Estimates, from a fitted model

Columns: ML-estimated Debye temperature [K]; ML-estimated volume per atom [Å³/atom]
Fe0.9Sb1.1O4: 575 11.02
Sr3PrGe6Ru6: 288 19.85
LaPt1.05Si0.95: 234 21.8
B12FeI4: 387 14.72
Ca3AlSb3: 253 29.6
NbFe1.362Cd0.03Te3: 188 23.6
K2ZrSrSe4: 203 30.0
AlGeTa: 362 16.03
LiInZr2O6: 502 11.95
Pb1.8C0.2Pd: 147 21.9
La2Y6Si21C3: 432 17.60
ZrN0.0492C0.7708: 580 14.07
GdRhGa4Si2: 328 17.73
Nb0.1V0.9: 357 14.27
OAgCu4: 255 12.57
La3Co4P4: 374 17.64
MnV2Sn: 368 15.04
CrFe5Ge: 422 11.96
Ga3Nd: 280 20.5
BaSc2Se4: 260 25.7
ReSiNi3B2: 437 9.94
Co6Ni6C: 425 10.58
Fe(PS2)2 (Pnma): 287 19.82
MgCu3Ru4O12: 506 10.00